crystal	symmetry	method	hole effective mass along c [mₑ]
SmCsO₂	No. 194	ML-r²SCAN+rVV10	3.8
NaTmTe₂	No. 113	ML-r²SCAN+rVV10	0.80
IrNa₃N₄	No. 59	ML-r²SCAN+U	3.1
SnMg₂SiP₄	No. 82	ML-r²SCAN	0.66
KPa2O5F	P4/mmm	ML-r²SCAN	3.6
Co₄Cr₃CaBa₂O₁₈	No. 4	ML-r²SCAN+U	10.5
YSi4B18C	C2/m	ML-r²SCAN	0.75
CdSr2CaSb2O	I4mm	ML-r²SCAN+rVV10	2.86
RuYbCsCl₈	No. 58	ML-r²SCAN+rVV10	7.9
SiCrPaO₆	No. 149	ML-r²SCAN	3.8
NaMg₂S₂O₇H	No. 62	ML-r²SCAN	11.0
Rb2PdC2	P-3m1	ML-r²SCAN	0.44
Sm2ThO5	Pnma	ML-r²SCAN	3.8
ZrMg₃O₅	No. 12	ML-r²SCAN+U	1.65
AsF3	Pnma	ML-r²SCAN+rVV10	2.60
Zr₃Sr₄O₁₀	No. 61	ML-r²SCAN	7.8
Li₄BaTe₃	No. 123	ML-r²SCAN+rVV10	0.71
HgCuMnCs₄F₁₁	No. 12	ML-r²SCAN	3.2
ScAlSr₃O₆	No. 167	ML-r²SCAN+U	2.10
ZrKFr₂OF₅	No. 107	ML-r²SCAN	7.3
Sc5NaO8	I-4	ML-r²SCAN	4.6
Zn8H6Cl2Cu2N4	P21/c	ML-r²SCAN+rVV10	3.0
K7Sr7BeRh7O22	Cc	ML-r²SCAN	6.7
Ag₂BaSe₂	No. 85	ML-r²SCAN	0.89
Sc₇LuO₁₂	No. 187	ML-r²SCAN	2.90
Rb₅OBrCl₂	No. 71	ML-r²SCAN	7.0
CsInSiO4	P31c	ML-r²SCAN	3.9
LaBO₂Se	No. 36	ML-r²SCAN	0.39
Si₉H₁₄AgN₅In₃	No. 176	ML-r²SCAN+rVV10	0.96
MnRb₃F₇	No. 127	ML-r²SCAN+U	14.2
PtCdBa₃O₆	No. 167	ML-r²SCAN	1.57
La2GaAuTe5	Cmc21	ML-r²SCAN+rVV10	0.86